Machine-learning estimates, not calculations

When a complex of lanthanum at a hafnium site and tellurium on the oxygen site in monoclinic HfO2 (P21/c) is calculated with ML-predicted HSE06, the binding energy with pair and constituents neutral is 2 eV.

When the Mg_Si-Si_Hf pair in zircon-type HfSiO4 is calculated with ML-HSE06, the binding energy associated with Mg_Si(-1) + Si_Hf(0) → Mg_Si–Si_Hf(-1) is 1.26 eV.